Properties predicted by machine learning for real and hypothetical materials (not first-principles results)

We ran ML-RPBE on the (021) surface of CsLaSi4BIr7 in Cmmm and found that its ΔE_OH* (RPBE) is -0.9 eV. We ran ML-r²SCAN+rVV10 with HSE06 band edges on Fm-3m BaF2(111) on R3m Ga3PO7(11-20) and found that its valence-band offset (BaF2 minus Ga3PO7) is -1.6 eV.